amorphous AlMgSiLaOx (Al:Mg:Si:La = 41:31:20:8)
functional: ML-r2SCAN
remark: a learned potential made the glass
formation energy: -3.08 eV/atom

Ag₂TaSbO₆ (P2₁/c)
functional: ML-HSE06
estimated energy band gap: 3.20 eV

V₃Rh/InP (110) stack
functional: ML-r2SCAN with HSE06 band edges
remark: this method failed a lab check
φ_Bn: 0.36 eV

barium ruthenium tantalum oxide (Ba₂RuTaO₆) (Fm3̄m), V_O× defect, O-rich chemical potentials
functional: ML-r2SCAN
formation enthalpy: 5.06 eV

lithium lutetium selenide (LiLuSe₂) (R3̄m)
functional: ML-r2SCAN
shear modulus: 29.7 GPa

amorphous Si44Y38Ta18 oxide
functional: an ML model of a learned potential
density: 4.51 g/cm³

Al₃Cr₁₁Pd₂Pt₁₃ intermetallic (P2/m)
functional: ML-r2SCAN
intraband plasma frequency: 2.34 eV

tungsten oxide (W₄O₅) (I4₁/amd), (211) surface plane
functional: ML-r2SCAN
γ_surf: 1.71 J/m^2

SrSn₀.₂₅Ti₀.₇₅O₃/PbTiO₃ heterojunction, (001) orientation, at the in-plane lattice constant of LSAT
functional: an ML model of a dielectric-dependent hybrid + SOC
remark: this method failed a lab check
hole barrier from SrSn₀.₂₅Ti₀.₇₅O₃ into PbTiO₃: -1.37 eV

β-AlGaO₃/β-In₀.₅Ga₁.₅O₃ heterojunction, (010) orientation, at the in-plane lattice constant of β-Al₁.₂₅In₀.₅Ga₀.₂₅O₃
functional: an ML model of a dielectric-dependent hybrid + SOC
remark: this method failed a lab check
hole barrier from β-AlGaO₃ into β-In₀.₅Ga₁.₅O₃: -0.04 eV

Ni₂ZnGeSe₄ (P1̄)
functional: ML-HSE06+D3
formation energy from the elements: -0.39 eV/atom

Co₇Pt₂ intermetallic (P3̄1m)
functional: ML-r2SCAN
compression modulus: 221 GPa

copper sulfide (CuS₂) (P4̄2₁m), (001) surface plane
functional: ML-r2SCAN+rVV10
γ_surf: 0.33 J/m^2

silver niobium telluride (AgNbTe₂) (Cm), (310) surface plane
functional: ML-r2SCAN+rVV10
work function Φ: 4.67 eV

strontium platinum tungsten oxide (SrPtWO₆) (P312)
functional: ML-r2SCAN
compression modulus: 104 GPa

La₂YRhCu₂Sn₃ (Amm2)
functional: ML-r2SCAN
compression modulus: 84 GPa